This document contains no calculations or measurements, only machine-learned estimates of what each named method would give. Some random noise has been added.

In the ML-estimated HSE06 description of the Ru interstitial captured by a vacancy left by a missing W atom in WSe2 (P63/mmc), the binding energy (cost of moving the two defects far apart, all species neutral) is about 4.3 eV.
The ML-estimated HSE06 value of the binding energy (cost of moving the two defects far apart, all species neutral) for Al2O3 (R-3c) containing the F interstitial and one Co atom in an interstitial position as nearest neighbours is about 5.4 eV.
We consider a complex of La on the Zn sublattice and a vacancy left by a missing Zn atom at nearest-neighbour separation in ZnS (F-43m) (remark: all defects neutral), for which the ML-estimated HSE06 defect-pair binding energy is 4.5 eV.
Within the ML-estimated HSE06 approximation, the pair binding energy (energy of the isolated neutral defects minus that of the neutral pair) for a single Hf vacancy as a nearest neighbour of the Co-on-Hf substitution in HfO2 (Pca21) takes the value 0.2 eV.
ML-estimated HSE06 puts the complex binding energy (sum of the two neutral formation energies minus that of the neutral pair) for the N_O substitutional defect directly beside B occupying one Ge site in rutile GeO2 at 0.5 eV.
Question: For substitutional Cd on the Zr site adjacent to the Sb_O substitutional defect in Hf0.5Zr0.5O2 in hafnia's polar orthorhombic form, with Hf and Zr in alternate (001) planes, what is the neutral-pair binding energy (positive when the pair is more stable than its separate neutral parts) in ML-estimated HSE06? Answer: about 3.10 eV.
The ML-estimated HSE06 data give the binding energy (cost of moving the two defects far apart, all species neutral) for Zr at an interstitial site with interstitial H as its nearest neighbour in zinc-blende CdTe as 2.12 eV.
Going by ML-estimated HSE06, the defect binding energy (pair and separate parts all uncharged, positive means bound) for the Zr_i defect and the Br_O substitutional defect side by side in Hf0.5Zr0.5O2 in hafnia's polar orthorhombic form, with Hf and Zr in alternate (001) planes should be -0.7 eV.
In ML-estimated HSE06, the complex binding energy (sum of the two neutral formation energies minus that of the neutral pair) associated with a pair of adjacent defects in β-Ga2O3 comprising an interstitial Au atom and interstitial vanadium is 0.5 eV.
Our ML-estimated HSE06 estimate of the pairwise binding energy for Si on the O sublattice adjacent to substitutional N on the O site in wurtzite ZnO (remark: all defects neutral) is about 1.02 eV.
For N occupying one O site and an empty O lattice site on neighbouring sites in SrTiO3 (remark: all defects neutral), the defect-defect binding energy expected from ML-estimated HSE06 is about 2.8 eV.
Using ML-estimated HSE06, we find that the pair binding energy for an extra Na atom between lattice sites and interstitial S on neighbouring sites in HfZrO4 (Pc) (remark: all defects neutral) is 3.7 eV.
For reference, the ML-estimated HSE06 pair binding energy for a defect pair in C with the Cr-on-C substitution next to Zn at an interstitial site (remark: all defects neutral) is 7.2 eV.
Result for an interstitial Pt atom directly beside Sc at a site normally held by Ga in zinc-blende GaSb (remark: all defects neutral), ML-estimated HSE06 level, binding energy: about 2.1 eV.
ML-estimated HSE06 | the Fe_i defect immediately neighbouring P on the Si sublattice in hafnon, HfSiO4 | pair binding energy (energy of the isolated neutral defects minus that of the neutral pair) | 0.56 eV
Using ML-estimated HSE06, we find that the pair binding energy (energy of the isolated neutral defects minus that of the neutral pair) for one Cl atom in an interstitial position adjacent to the B interstitial in wurtzite AlN is 3.8 eV.
The ML-estimated HSE06 result for the pair binding energy (energy of the isolated neutral defects minus that of the neutral pair) of Nb at an interstitial site in the first coordination shell of one Pd atom in an interstitial position in zinc-blende ZnTe is 1.02 eV.
For the binding energy (separated minus paired, all defects neutral) of one P atom in place of a host Mo atom and a single H adatom side by side in monolayer MoSe2, ML-estimated HSE06 yields about 1.8 eV.
